* tetragonal Hf2Si(101) on a cubic antiperovskite Ca3PN(110) substrate: ML-r2SCAN+rVV10 with HSE06 band edges (remark: this method failed a lab check) n-type Schottky barrier 0.55 eV
* I4/mmm TiAl3(001) on R-3m Al4C3(0001): ML-r2SCAN+rVV10 with HSE06 band edges (remark: this method failed a lab check) n-type Schottky barrier 0.68 eV
* Imm2 Cu2GeTe3(101) on P21/c ZrO2(110): ML-r2SCAN+rVV10 with HSE06 band edges (remark: this method failed a lab check) n-type Schottky barrier 1.86 eV
* Im-3m Li(110) on R-3c Ga2O3(0001): ML-r2SCAN+rVV10 with HSE06 band edges (remark: this method failed a lab check) n-type Schottky barrier 0.22 eV
* cubic Nb3Pt(100) on a SiO2(001) (P41212) substrate: ML-r2SCAN+rVV10 with HSE06 band edges (remark: this method failed a lab check) n-type Schottky barrier 2.84 eV
* orthorhombic Ru2Si(001) on a cubic CsCl(110) substrate: ML-r2SCAN+rVV10 with HSE06 band edges (remark: this method failed a lab check) n-type Schottky barrier 2.62 eV
* L10 NbIr(100) on a tetragonal InGaAs2(100) [zincblende (110)] substrate: ML-r2SCAN+rVV10 with HSE06 band edges (remark: this method failed a lab check) n-type Schottky barrier 0.08 eV
* Pm-3m TiRu(110) on Pnma LaYO3(100): ML-r2SCAN+rVV10 with HSE06 band edges (remark: this method failed a lab check) n-type Schottky barrier 2.14 eV
* β-Mo2N(001) on an orthorhombic BiInO3(110) substrate: ML-r2SCAN+rVV10 with HSE06 band edges (remark: this method failed a lab check) n-type Schottky barrier 1.58 eV
* P63/mmc Os(0001) on Pm-3m LaAlO3(110), fit 2: ML-r2SCAN+rVV10 with HSE06 band edges (remark: this method failed a lab check) n-type Schottky barrier 1.30 eV
* rhombohedral Sb(0001) on a half-Heusler LiZnN(110) substrate: ML-r2SCAN+rVV10 with HSE06 band edges (remark: this method failed a lab check) n-type Schottky barrier 0.82 eV
* orthorhombic PtSi(101) on a monoclinic As2Te3(001) substrate: ML-r2SCAN+rVV10 with HSE06 band edges (remark: this method failed a lab check) n-type Schottky barrier 0.22 eV
* orthorhombic Ti6Ge5(010) on a trigonal ZrSe2(0001) substrate: ML-r2SCAN+rVV10 with HSE06 band edges (remark: this method failed a lab check) n-type Schottky barrier 0.14 eV
* Fm-3m TiN(100) on I4/mmm Ba3In2O6(001): ML-r2SCAN+rVV10 with HSE06 band edges (remark: this method failed a lab check) n-type Schottky barrier -0.49 eV
* hexagonal Ru(10-10) on an orthorhombic Ba2ZnAs2(010) substrate: ML-r2SCAN+rVV10 with HSE06 band edges (remark: this method failed a lab check) n-type Schottky barrier 0.11 eV
* monoclinic Pt3Si(10-1) on a tetragonal BiOF(001) substrate: ML-r2SCAN+rVV10 with HSE06 band edges (remark: this method failed a lab check) n-type Schottky barrier 1.10 eV
* fcc Cu(111) on a cubic SnTe(100) substrate, coincidence cell 4: ML-r2SCAN+rVV10 with HSE06 band edges (remark: this method failed a lab check) n-type Schottky barrier 0.26 eV
* tetragonal Pd4Se(001) on a cubic NaCl(100) substrate: ML-r2SCAN+rVV10 with HSE06 band edges (remark: this method failed a lab check) n-type Schottky barrier 2.65 eV
* P-6m2 WN(0001) on P63mc AlN(0001)A: ML-r2SCAN+rVV10 with HSE06 band edges (remark: this method failed a lab check) n-type Schottky barrier 2.74 eV
* hexagonal MnBi(10-10) on a cubic CaO(100) substrate: ML-r2SCAN+rVV10 with HSE06 band edges (remark: this method failed a lab check) n-type Schottky barrier 3.75 eV
* cubic TiIr3(111) on a γ-AgI(100) substrate: ML-r2SCAN+rVV10 with HSE06 band edges (remark: this method failed a lab check) n-type Schottky barrier 1.31 eV
* Pm-3m FeNi3(100) on I-4 BPO4(100): ML-r2SCAN+rVV10 with HSE06 band edges (remark: this method failed a lab check) n-type Schottky barrier 2.86 eV
* tetragonal TaO2(100) on a hexagonal Na3As(0001) substrate: ML-r2SCAN+rVV10 with HSE06 band edges (remark: this method failed a lab check) n-type Schottky barrier 0.23 eV
* cubic LuS(100) on a trigonal HfSe2(0001) substrate: ML-r2SCAN+rVV10 with HSE06 band edges (remark: this method failed a lab check) n-type Schottky barrier 0.14 eV